Surrogate-model predictions

* Hf(0001)/PbWO4(101): ML-estimated r2SCAN+rVV10 (remark: this method failed a lab check: a work of adhesion's change between two substrates) work of separation W_sep 1.74 J/m²
* orthorhombic ScGe2(021) deposited on cubic SrTiO3(110): ML-estimated r2SCAN+rVV10 (remark: this method failed a lab check: work of separation) work of separation W_sep 1.34 J/m²
* L12 ScRh3(111) deposited on cubic LaSb(100): ML-estimated r2SCAN+rVV10 work of separation W_sep 2.37 J/m²
* Fm-3m LaSb(100) on Pnnm RuSb2(101): ML-estimated r2SCAN+rVV10 (remark: this method failed a lab check: work of separation) work of separation W_sep 1.6 J/m²
* orthorhombic Y4C5(010) deposited on orthorhombic YCuS2(100): ML-estimated r2SCAN+rVV10 (remark: this method failed a lab check: work of separation) work of separation W_sep 1.36 J/m²
* L12 ThRh3(100) deposited on hexagonal NbB2(0001): ML-estimated r2SCAN+rVV10 work of separation W_sep 5.85 J/m²
* L12 NbRh3(110) deposited on rhombohedral NaHF2(11-20): ML-estimated r2SCAN+rVV10 (remark: this method failed a lab check: work of separation) work of separation W_sep 0.89 J/m²
* MAX-phase Zr2InN(0001) deposited on rhombohedral KLaO2(10-14): ML-estimated r2SCAN+rVV10 (remark: this method failed a lab check: work of separation) work of separation W_sep 0.77 J/m²
* cubic Cu3Au(110) deposited on monoclinic TaSb2(20-1): ML-estimated r2SCAN+rVV10 work of separation W_sep 2.12 J/m²
* tetragonal V8N(110) deposited on body-centered tetragonal In(101): ML-estimated r2SCAN+rVV10 work of separation W_sep 2.93 J/m²
* cubic ZrRh3(111) deposited on cubic Laves phase HfMo2(111): ML-estimated r2SCAN+rVV10 work of separation W_sep 5.41 J/m²
* rhombohedral PdCoO2(01-12) deposited on rock-salt NiO(100): ML-estimated r2SCAN+rVV10 (remark: this method failed a lab check: work of separation) work of separation W_sep 1.95 J/m²
* Pmmn Cu3Ge(100) on I4/mmm La2O2Te(101): ML-estimated r2SCAN+rVV10 (remark: this method failed a lab check: work of separation) work of separation W_sep 0.72 J/m²
* P63/mmc Be(10-10) on P63/mmc Zr2InN(0001): ML-estimated r2SCAN+rVV10 work of separation W_sep 4 J/m²
* monoclinic TaSe3(001) deposited on half-Heusler LiZnN(110): ML-estimated r2SCAN+rVV10 (remark: this method failed a lab check: work of separation) work of separation W_sep 0.96 J/m²
* hexagonal LaGa2(0001) deposited on β-TeO3(0001): ML-estimated r2SCAN+rVV10 (remark: this method failed a lab check: work of separation) work of separation W_sep 7.09 J/m²